# Machine-learning estimates for real and hypothetical materials (not first-principles results)

Al0.3125Ga0.6875Sb/In0.3125Al0.6875As on GaP(001) by ML-HSE06 + SOC (remark: this method failed a lab check) -> VBO (Al₀.₃₁₂₅Ga₀.₆₈₇₅Sb relative to In₀.₃₁₂₅Al₀.₆₈₇₅As) 1.32 eV
In₀.₄₉Ti₀.₄₆B₀.₀₅O₁.₇₃ glass by ML-r2SCAN (remark: a learned potential made the glass) -> static dielectric constant 20.9
AuAgCl₄ bilayer by ML-r2SCAN+rVV10 (remark: this method failed a lab check) -> work of separation 0.233 J/m²
P63/m Si3N4(10-10) on P4/nmm NaMgAs(001) by ML-r2SCAN+rVV10 (remark: this method failed a lab check) -> work of separation 1.41 J/m²